# Machine-learning estimates for known or invented materials

Calculations on V₃Cr on amorphous ZrO₂ with ML-DFT (r2SCAN) (remark: a learned potential made the glass; this method failed a lab check) yield an effective work function (EWF) of 3.93 eV.
Calculations on a-La–Al–O (28.4 at.% La, 11.6 at.% Al and 60 at.% O) with ML-hybrid DFT (HSE06) (remark: a learned potential made the glass) yield a predicted band gap (tail states included) of 4.94 eV.
With ML-DFT (r2SCAN), we obtain for K3GeF5 (C2/m) an effective mass of a hole (m*h) of 6.6 m0.
Calculations on a-La–Si–O (24.7 at.% La, 12.7 at.% Si and 62.5 at.% O) with ML-DFT (r2SCAN) (remark: a learned potential made the glass) yield a predicted band gap (tail states included) of 4.33 eV.
Calculations on Li₂CrCl₄ (C2/m) with ML-r²SCAN+U+rVV10 (remark: without LO-TO splitting) yield a highest Γ-point phonon frequency of 362 cm-1.
With ML-DFT (r2SCAN), we obtain for the (1 1 2) surface of V₃MnC₂ (Pc) a surface formation energy of 2.67 J m-2.
Calculations on Ti₄Ni₄Bi₂SbAs (P2₁/c) with ML-DFT (r2SCAN) yield a predicted VBM–CBM gap of 0.38 eV.
With ML-DFT (r2SCAN), we obtain for C and W on each other's sites in WC (P-6m2) (charge: 0) an antisite pair formation energy (nearby sites) of 14.83 eV.
With ML-DFT (r2SCAN), we obtain for Li3BiSe3 (P213) a clamped-ion permittivity ε∞ computed with the r2SCAN functional of 6.80.
Calculations on a-Si–Na–Ta–O (17.5 at.% Si, 13.6 at.% Na, 7.8 at.% Ta and 61.2 at.% O) with ML-DFT (r2SCAN) (remark: a learned potential made the glass) yield a static relative permittivity εr of 7.42.
With ML-r²SCAN, quasi-harmonic to first order, we obtain for CoNi₁₂Ge₃ (P4/mmm) an average linear CTE at 300 K (r2SCAN) of 11.7 10⁻⁶/K.
Calculations on Sn in Cu at 700 K with ML-DFT (r2SCAN) yield a grain-boundary segregation free energy ΔG_seg of -0.61 eV.
Calculations on the VPd₂–Si(111) interface, with N segregation with ML-r²SCAN with HSE06 band edges (remark: this method failed a lab check) yield an Ec − EF at the interface of 0.66 eV.
Calculations on MgTi₁₁O₂₀ (Pm) with ML-r²SCAN+U yield an effective mass of a hole (m*h) of 13.3 m0.
Calculations on Co(0001) deposited on Li₂O(111) with ML-r²SCAN+rVV10 with HSE06 band edges yield an Ec − EF at the interface of 5.21 eV.
Calculations on Nb₃Se₂ (I4/mmm) with ML-DFT (r2SCAN) yield a room-temperature resistivity of 27.3 μΩ·cm.
With ML-DFT (r2SCAN), we obtain for a dilute Pd solute in Zn (zinc) (Fm3̄m) an enthalpy of dissolution of the solute from its elemental form of -0.98 eV.
With ML-DFT (r2SCAN), we obtain for the (010) surface of Sr3RuO5 (Immm) a workfunction of 2.25 eV.
With ML-r²SCAN+U, we obtain for MgMnTiO₄ (P4₁22) a conduction-band effective mass of 4.3 m0.
With ML-r²SCAN with HSE06's shift, we obtain for a-Ba–Te–O (21.5 at.% Ba, 19 at.% Te and 59.5 at.% O) (remark: a learned potential made the glass; this method failed a lab check) a predicted Tauc gap of 3.82 eV.
Calculations on largely disordered AlLu on amorphous Al₂O₃, with 2 interfacial O atoms per nm² with ML-DFT (r2SCAN) (remark: a learned potential made the glass) yield an ideal work of separation with unrelaxed surfaces of 3.55 J m-2.
With ML-r²SCAN with HSE06's shift, we obtain for a-Bi–Nb–O–N (23.8 at.% Bi, 15.9 at.% Nb, 30.2 at.% O and 30.2 at.% N) (remark: a learned potential made the glass; this method failed a lab check) a predicted Tauc gap of 2.53 eV.
Calculations on In₀.₅Ga₀.₅As₀.₉₃₇₅Sb₀.₀₆₂₅/In₀.₅Ga₀.₅As₀.₃₁₂₅Sb₀.₆₈₇₅, (001) orientation, at the in-plane lattice constant of In₀.₃₇₅Al₀.₆₂₅As with ML-HSE06 + spin-orbit coupling (remark: this method failed a lab check) yield a conduction-band edge of In₀.₅Ga₀.₅As₀.₃₁₂₅Sb₀.₆₈₇₅ above that of In₀.₅Ga₀.₅As₀.₉₃₇₅Sb₀.₀₆₂₅ of 0.42 eV.
With an ML model of a learned potential, we obtain for a-GeAsSbTe (atomic ratio Ge:As:Sb:Te = 8:43:6:43) a mass density ρm of 5.27 g/cm3.